Estimated by a model fitted to DFT

formula & functional & remark & result \\
\hline
Re(0001)–SnO₂(100) interface & estimated r2SCAN+rVV10 & this method failed a lab check: a work of adhesion's change between two substrates & interfacial cleavage energy 2.92 J m-2 \\
hcp Er(101̄0) on top of 1:2 ordered perovskite Ba₃MgNb₂O₉(011̄1) & estimated r2SCAN+rVV10 & this method failed a lab check: work of separation & work of separation (WoS) 2.72 J m-2 \\
bcc Nb(110) on top of orthorhombic PbBr₂(001) & estimated r2SCAN+rVV10 & this method failed a lab check: work of separation & work of separation (WoS) 1.62 J m-2 \\
orthorhombic NiSi(001) on top of cubic HoTl(100) & estimated r2SCAN+rVV10 & - & work of separation (WoS) 3.38 J m-2 \\
D88 Ti₅Si₃(101̄0) on top of hexagonal Re(0001) & estimated r2SCAN+rVV10 & - & work of separation (WoS) 5.21 J m-2 \\
cubic Yb(110) on top of hexagonal CrSb(0001) & estimated r2SCAN+rVV10 & - & work of separation (WoS) 1.88 J m-2 \\
fcc Pt(111) on top of monoclinic Pt₆Si₅(001) & estimated r2SCAN+rVV10 & - & work of separation (WoS) 4.09 J m-2 \\
hexagonal CrSb(101̄0) on top of tetragonal YSi₂(103) & estimated r2SCAN+rVV10 & - & work of separation (WoS) 1.52 J m-2 \\
cubic TaN(100) on top of hexagonal LiO(101̄0) & estimated r2SCAN+rVV10 & this method failed a lab check: work of separation & work of separation (WoS) 4.52 J m-2 \\
monoclinic Al₂O₃(100) on top of olivine-type BeAl₂O₄(100) & estimated r2SCAN+rVV10 & - & work of separation (WoS) 1.64 J m-2 \\
CoAl(110)–Ti-terminated Ti₃SiC₂(0001) interface & estimated r2SCAN+rVV10 & this method has passed no lab check, and failed one on pairs that react & interfacial cleavage energy 4.67 J m-2 \\
monoclinic Pt₃Si(111̄) on top of orthorhombic SrCaGe(001) & estimated r2SCAN+rVV10 & this method failed a lab check: work of separation & work of separation (WoS) 2.4 J m-2 \\
Hf(0001)–BaF₂(110) interface & estimated r2SCAN+rVV10 & this method failed a lab check: a work of adhesion's change between two substrates & interfacial cleavage energy 0.82 J m-2 \\
tetragonal TiH₂(112) on top of hexagonal MnAs(101̄0) & estimated r2SCAN+rVV10 & - & work of separation (WoS) 1.61 J m-2 \\
fcc Cu(100) on top of hexagonal Zr(101̄0) & estimated r2SCAN+rVV10 & - & work of separation (WoS) 3.56 J m-2 \\
TaN(101̄1) (P6̄m2) on top of tetragonal Ir₃Si(101) & estimated r2SCAN+rVV10 & - & work of separation (WoS) 5.15 J m-2 \\
Pnma LaYO3(001) on Pnma LaLuO3(001) & estimated r2SCAN+rVV10 & - & work of separation (WoS) 2.77 J m-2 \\
hexagonal Ta₂GaC(0001) on top of orthorhombic CaBr₂(010) & estimated r2SCAN+rVV10 & this method failed a lab check: work of separation & work of separation (WoS) 0.9 J m-2 \\
body-centered tetragonal In(101) on top of kagome CoSn(101̄0) & estimated r2SCAN+rVV10 & - & work of separation (WoS) 1.92 J m-2 \\
bcc Cr(100) on top of tetragonal ZnGa₂Te₄(100) & estimated r2SCAN+rVV10 & this method failed a lab check: work of separation & work of separation (WoS) 1.29 J m-2 \\
hexagonal C(0001) on top of hexagonal CdSe(0001)A & estimated r2SCAN+rVV10 & this method failed a lab check: work of separation & work of separation (WoS) 0.19 J m-2 \\
orthorhombic Nb₅B₆(010) on top of NaCl-type LiH(100) & estimated r2SCAN+rVV10 & this method failed a lab check: work of separation & work of separation (WoS) 1.52 J m-2 \\
hexagonal SrPd₅(112̄1) on top of fcc Cu(110) & estimated r2SCAN+rVV10 & - & work of separation (WoS) 3.11 J m-2 \\
Pm-3m YB6(111) on Fm-3m TbAs(100) & estimated r2SCAN+rVV10 & - & work of separation (WoS) 1.1 J m-2 \\